Rough figures, taken from calculations and perturbed at random.

Entry for vacancy-assisted diffusion of substitutional niobium on nickel sites in fcc Ni: approximate DFT (r2SCAN) vacancy formation energy = about 1.71 eV.
Within approximate hybrid DFT (HSE06), the binding energy (positive if they attract) (between neutral defects) for Ca on Zr's site next to Si on Zr's site in monoclinic ZrO2 (P21/c) (remark: the host may rearrange around Ca_Zr–Si_Zr(0); the host may rearrange around Ca_Zr(0)) comes to 1.3 eV.
We report the approximate DFT (r2SCAN) top of the highest hop in which the guest moves for vacancy-assisted diffusion of substitutional copper on cobalt sites in fluorite-type CoSi2 as 2.52 eV.
Question: For O_i-Sn_Ga in Ga1 In1 O4 Zn1 (No. 10, modeled as an ordered alloy), what is the binding energy (positive if they attract) (between neutral defects) in approximate hybrid DFT (HSE06)? Answer: about 0.67 eV.
For reference, the approximate DFT (r2SCAN) migration barrier (in all three dimensions) for Ta_i migration in zinc-blende ZnTe (+1 charge state, unpaired electrons: 2) (remark: The search reached its limit of time before it had tried every likely hop, so a lower path is likelier than usual) is 1.41 eV.
Within the approximate DFT (r2SCAN) approximation, the top of the highest hop in which the guest moves for vacancy-assisted diffusion of substitutional titanium on nickel sites in fluorite-type NiSi2 (remark: In r2SCAN the search met a form with two or more host atoms on other elements' sites, 1.3 eV under the path's top; The r2SCAN search in 96 sites also met a path whose top is at only about 2.2 eV) takes the value about 2.83 eV.
